Task: estimate the ML-HSE06+SOC result for a Ga<sub>0.125</sub>In<sub>0.875</sub>As/Al<sub>0.5625</sub>Ga<sub>0.4375</sub>As<sub>0.75</sub>P<sub>0.25</sub> heterostructure grown on AlSb(001) (remark: this method failed a lab check).
Answer: valence band step from Al<sub>0.5625</sub>Ga<sub>0.4375</sub>As<sub>0.75</sub>P<sub>0.25</sub> to In<sub>0.875</sub>Ga<sub>0.125</sub>As 0.01 eV

Q: What does ML-HSE06+SOC give for GaN/Mg0.0625Cd0.0625Zn0.875O on ZnO(10−10) (remark: this method failed a lab check)?
A: The valence band step from Mg<sub>0.0625</sub>Cd<sub>0.0625</sub>Zn<sub>0.875</sub>O to GaN is 0.02 eV.

Q: What does ML-HSE06+SOC give for a Ga<sub>0.625</sub>In<sub>0.375</sub>Sb/Ga<sub>0.625</sub>Al<sub>0.375</sub>Sb heterostructure grown on InAs(001) (remark: this method failed a lab check)?
A: The valence band step from Al<sub>0.375</sub>Ga<sub>0.625</sub>Sb to In<sub>0.375</sub>Ga<sub>0.625</sub>Sb is 0.29 eV.

Task: estimate the ML-HSE06+SOC result for an In<sub>0.1875</sub>Al<sub>0.6875</sub>Ga<sub>0.125</sub>As<sub>0.5</sub>Sb<sub>0.5</sub>/MgSe<sub>0.5625</sub>S<sub>0.4375</sub> heterostructure grown on GaAs(110) (remark: this method failed a lab check).
Answer: valence band step from MgS<sub>0.4375</sub>Se<sub>0.5625</sub> to In<sub>0.1875</sub>Al<sub>0.6875</sub>Ga<sub>0.125</sub>As<sub>0.5</sub>Sb<sub>0.5</sub> 2.54 eV

Task: estimate the ML-HSE06+SOC result for a Ge<sub>0.9375</sub>Si<sub>0.0625</sub>/Ge<sub>0.90625</sub>Si<sub>0.09375</sub> heterostructure grown on GaAs(001) (remark: this method failed a lab check).
Answer: valence band step from Si<sub>0.09375</sub>Ge<sub>0.90625</sub> to Si<sub>0.0625</sub>Ge<sub>0.9375</sub> 0.02 eV

Q: What does ML-HSE06+SOC give for a Ga<sub>0.25</sub>In<sub>0.75</sub>As/InP<sub>0.1875</sub>As<sub>0.8125</sub> heterostructure grown on InP(001) (remark: this method failed a lab check)?
A: The valence band step from InAs<sub>0.8125</sub>P<sub>0.1875</sub> to In<sub>0.75</sub>Ga<sub>0.25</sub>As is 0.02 eV.

Q: What does ML-HSE06+SOC give for GaAs0.125Sb0.875/AlSb on In0.25Ga0.75As(001) (remark: this method failed a lab check)?
A: The valence band step from AlSb to GaAs<sub>0.125</sub>Sb<sub>0.875</sub> is 0.36 eV.

Q: What does ML-HSE06+SOC give for an In<sub>0.375</sub>Ga<sub>0.625</sub>As<sub>0.75</sub>P<sub>0.25</sub>/In<sub>0.5625</sub>Ga<sub>0.4375</sub>As<sub>0.3125</sub>P<sub>0.6875</sub> heterostructure grown on GaP(001) (remark: this method failed a lab check)?
A: The valence band step from In<sub>0.5625</sub>Ga<sub>0.4375</sub>As<sub>0.3125</sub>P<sub>0.6875</sub> to In<sub>0.375</sub>Ga<sub>0.625</sub>As<sub>0.75</sub>P<sub>0.25</sub> is 0.24 eV.

Q: What does ML-HSE06+SOC give for a Ge<sub>0.0625</sub>Si<sub>0.9375</sub>/CdSe heterostructure grown on Cd<sub>0.5625</sub>Mg<sub>0.4375</sub>S(001) (remark: this method failed a lab check)?
A: The valence band step from CdSe to Si<sub>0.9375</sub>Ge<sub>0.0625</sub> is 0.67 eV.

Q: What does ML-HSE06+SOC give for an InP/AlP<sub>0.75</sub>As<sub>0.25</sub> heterostructure grown on InP(001) (remark: this method failed a lab check)?
A: The valence band step from AlAs<sub>0.25</sub>P<sub>0.75</sub> to InP is 0.07 eV.

Q: What does ML-HSE06+SOC give for In0.5Al0.1875Ga0.3125As/In0.25Al0.75As0.875P0.125 on InP(001) (remark: this method failed a lab check)?
A: The valence band step from In<sub>0.25</sub>Al<sub>0.75</sub>As<sub>0.875</sub>P<sub>0.125</sub> to In<sub>0.5</sub>Al<sub>0.1875</sub>Ga<sub>0.3125</sub>As is 0.23 eV.

Q: What does ML-HSE06+SOC give for GaAs0.625Sb0.375/AlAs on GaAs(001) (remark: this method failed a lab check)?
A: The valence band step from AlAs to GaAs<sub>0.625</sub>Sb<sub>0.375</sub> is 1.16 eV.